Calculated results with some random noise added

Crystal; Symmetry; Case; Functional; Remark; Result
monoclinic Ga₂O₃; -; Li substituting for Ga adjacent to interstitial H; approximate HSE; -; binding energy (positive if they attract) (Li_Ga(-2) + H_i(+1) → Li_Ga–H_i(-1)) 1.55 eV
GaAs (gallium arsenide); -; vacancy-assisted diffusion of substitutional Ge on Ga sites, q=-2; approximate r²SCAN; -; migration barrier (in all three dimensions) 2.02 eV
InP (indium phosphide); -; vacancy-assisted diffusion of substitutional Ge on In sites, q=-2; approximate HSE; -; migration barrier (in all three dimensions) 2.93 eV
h-BN; P6₃/mmc; C substituting for B adjacent to Mg substituting for B; approximate HSE; C_B–Mg_B(-2) has rearranged away from the named sites; binding energy (positive if they attract) (C_B(-1) + Mg_B(-1) → C_B–Mg_B(-2)) 1.13 eV
diamond (C); -; substitutional P; approximate HSE; -; transition level above valence band (+1/0) 4.86 eV
MgO; Fm-3m; vacancy of O next to a vacancy of O; approximate HSE; -; transition level above valence band (+3/+2) 2.05 eV
4H-SiC; -; Al substituting for Si adjacent to vanadium substituting for Si; approximate HSE; -; transition level above valence band (-1/-2) 2.6 eV
rutile SnO2; P42/mnm; N on O's site next to N on O's site; approximate HSE; -; binding energy (positive if they attract) (N_O(0) + N_O(+2) → N_O–N_O(+2)) 2.5 eV
ZnSe (zinc selenide); -; zinc divacancy; approximate HSE; v_Zn–v_Zn can rearrange into a lower defect; binding energy (positive if they attract) (Fermi level at mid-gap) -0.22 eV
alpha-Al2O3; R-3c; C on Al's site next to Zr on Al's site; approximate HSE; -; binding energy (positive if they attract) (Fermi level at the valence band's top) -0.96 eV
sinoite (Si₂N₂O); -; F substituting for O adjacent to an O-on-N antisite defect; approximate HSE; -; binding energy (positive if they attract) (F_O(+1) + O_N(+1) → F_O–O_N(+2)) -1.02 eV
Si; -; substitutional B adjacent to substitutional Ga; approximate HSE; -; binding energy (positive if they attract) (B_Si(-1) + Ga_Si(-1) → B_Si–Ga_Si(-2)) 0.06 eV
HfO2; Pca21; Mg on Hf's site next to N on O's site; approximate HSE; the host may rearrange around Mg_Hf(0); binding energy (positive if they attract) (Mg_Hf(0) + N_O(+3) → Mg_Hf–N_O(+3)) 3.69 eV
ordered zinc-blende In₀.₅Ga₀.₅As; -; vacancy-assisted diffusion of substitutional N on As sites, q=+1; approximate r²SCAN; -; migration barrier (along [1 0 0]) 2.84 eV
Ge; Fd-3m; Pt migration by the interstitial mechanism, diamond-cubic, charge 0; approximate HSE; -; migration barrier (in all three dimensions) 0.46 eV
bixbyite In2O3; Ia-3; Zn on In's site next to interstitial F; approximate HSE; "Zn_In–F_i(0) can rearrange into a lower defect; the host may rearrange around Zn_In–F_i(0); Zn_In–F_i can rearrange into a lower defect; F_i can rearrange into a lower defect"; binding energy (positive if they attract) (between neutral defects) 0.54 eV
ordered Hf₀.₅Zr₀.₅O₂; Pc; Mg substituting for Hf adjacent to Ta substituting for Hf, an ordered alloy; approximate HSE; "some electrons of Mg_Hf–Ta_Hf(-5) may be the host's own; Mg_Hf–Ta_Hf(-5) may not be converged"; transition level below conduction band (-2/-5) 0.29 eV
α-quartz SiO₂; -; P substituting for Si adjacent to an O vacancy; approximate HSE; -; transition level above valence band (+1/0) 5.34 eV
Y2O3; Ia-3; Si migration by the interstitial mechanism, bixbyite, charge 0; approximate HSE; -; migration barrier (in all three dimensions) 1.89 eV
YOF; R-3m; In migration by the interstitial mechanism, rhombohedral, charge +3; approximate r²SCAN; "r2SCAN's barrier changed by +0.36 eV from the smaller supercell to the larger, so it may not be converged in the cell's size; In r2SCAN the search met a form with two or more host atoms on other elements' sites, 3.2 eV under the path's top; The lowest form's or the saddle's largest moves, in the smaller cell and then in HSE06, add up to over 0.8 Å, so HSE06's value is less sure"; migration barrier (within the (0 0 1) plane) 3.78 eV
TiN; Fm-3m; Al migration by the vacancy mechanism, rock-salt, on Ti's site, paired with a vacancy of Ti; approximate r²SCAN; The lowest form has the vacancy as far from the guest as the definition allows, so they may repel, and be kept together only by the definition; migration barrier (in all three dimensions) 3.91 eV
zinc-blende Si₀.₅Ge₀.₅; -; B substituting for Ge adjacent to Sb substituting for Si, an ordered alloy; approximate HSE; -; binding energy (positive if they attract) (Fermi level at the valence band's top) 0.56 eV
argutite (GeO₂); -; F substituting for O adjacent to Sb substituting for Ge; approximate HSE; -; binding energy (positive if they attract) (Fermi level at mid-gap) -0.56 eV
InGaZnO₄ (indium gallium zinc oxide); P2/m; F substituting for O adjacent to interstitial H, an ordered alloy; approximate HSE; -; binding energy (positive if they attract) (Fermi level at mid-gap) -0.14 eV